Estimated by a model fitted to DFT

Q: What does surrogate r²SCAN+rVV10 give for tetragonal tantalum dioxide (100) on a tetragonal TiGa₃(001) substrate?
A: The work of separation is 1.8 J/m2.

Q: What does surrogate r²SCAN+rVV10 give for P42/mnm IrO2(101) on I4/mmm Sr2ZnN2(110) (remark: this method failed a lab check: work of separation)?
A: The work of separation is 2.1 J/m2.

Q: What does surrogate r²SCAN+rVV10 give for antifluorite dirhodium phosphide (110) on a cubic trimolybdenum silicide (110) substrate?
A: The work of separation is 4.3 J/m2.

Q: What does surrogate r²SCAN+rVV10 give for cubic cobalt monosilicide (100) on a Cu3Au-type HfIr₃(110) substrate?
A: The work of separation is 4.5 J/m2.

Task: estimate the surrogate r²SCAN+rVV10 result for P63/mmc Mg(10-10) on 6H SiC(10-10) (remark: this method failed a lab check: work of separation).
Answer: work of separation 2.9 J/m2

Q: What does surrogate r²SCAN+rVV10 give for I-43d Y2C3(100) on P-6m2 ZrTe(10-10)?
A: The work of separation is 1.3 J/m2.

Q: What does surrogate r²SCAN+rVV10 give for tetragonal lutetium orthovanadate (100) on a trigonal lanthanum oxyselenide (0001) substrate?
A: The work of separation is 1 J/m2.

Task: estimate the surrogate r²SCAN+rVV10 result for Ir(111) on Ti-ended Ti2SC(0001) (211 MAX structure) (remark: this method has passed no lab check, and failed one on pairs that react).
Answer: work of separation 5.9 J/m2

Task: estimate the surrogate r²SCAN+rVV10 result for orthorhombic ZrPtGe(001) on a hexagonal zinc(0001) substrate.
Answer: work of separation 2.2 J/m2

Task: estimate the surrogate r²SCAN+rVV10 result for cubic LaNi₂(110) on a hexagonal cadmium(0001) substrate.
Answer: work of separation 2 J/m2

Q: What does surrogate r²SCAN+rVV10 give for P42/mnm SnO2(110) on P3121 BiPO4(10-10)?
A: The work of separation is 1.3 J/m2.

Q: What does surrogate r²SCAN+rVV10 give for hexagonal tungsten diselenide (0001) on an orthorhombic silicon disulfide (010) substrate?
A: The work of separation is 0.2 J/m2.

Task: estimate the surrogate r²SCAN+rVV10 result for cubic TbHg(110) on a monoclinic Y₂MoO₆(100) substrate (remark: this method failed a lab check: work of separation).
Answer: work of separation 2.2 J/m2

Q: What does surrogate r²SCAN+rVV10 give for Pm-3m LuMg(110) on Cmc21 Ca3Ti2O7(110) (remark: this method failed a lab check: work of separation)?
A: The work of separation is 1.8 J/m2.

Task: estimate the surrogate r²SCAN+rVV10 result for α-Co₂Si(100) on a cubic aluminum arsenide (100) substrate (remark: this method failed a lab check: work of separation).
Answer: work of separation 3.2 J/m2

Task: estimate the surrogate r²SCAN+rVV10 result for Cu3Au-type HfIr₃(100) on a tetragonal zinc germanium arsenide (100) substrate (remark: this method failed a lab check: work of separation).
Answer: work of separation 3.5 J/m2

Q: What does surrogate r²SCAN+rVV10 give for orthorhombic Cu₃Sn(100) on a hexagonal zirconium diboride (112̄0) substrate?
A: The work of separation is 3 J/m2.

Q: What does surrogate r²SCAN+rVV10 give for rutile-type ruthenium dioxide (100) on an orthorhombic calcium bromide (010) substrate (remark: this method failed a lab check: work of separation)?
A: The work of separation is 0.6 J/m2.

Q: What does surrogate r²SCAN+rVV10 give for tetragonal NbPd₃(112) on an orthorhombic yttrium monosilicide (010) substrate?
A: The work of separation is 2.8 J/m2.

Q: What does surrogate r²SCAN+rVV10 give for cubic calcium(100) on a tetragonal niobium arsenide (001) substrate?
A: The work of separation is 2.3 J/m2.

Task: estimate the surrogate r²SCAN+rVV10 result for hexagonal vanadium diboride (101̄1) on an orthorhombic iron disilicide (110) substrate (remark: this method failed a lab check: work of separation).
Answer: work of separation 3 J/m2

Task: estimate the surrogate r²SCAN+rVV10 result for an osmium(0001)/N-terminated Ti₃AlN(111) stack (remark: this method has passed no lab check, and failed one on pairs that react).
Answer: work of separation 4.5 J/m2

Q: What does surrogate r²SCAN+rVV10 give for a CuAu(101)/magnesium tungstate (010) stack (remark: this method failed a lab check: a work of adhesion's change between two substrates)?
A: The work of separation is 0.6 J/m2.

Task: estimate the surrogate r²SCAN+rVV10 result for Pm-3m TmAu(111) on P-3m1 SrMg2As2(10-11) (remark: this method failed a lab check: work of separation).
Answer: work of separation 1.4 J/m2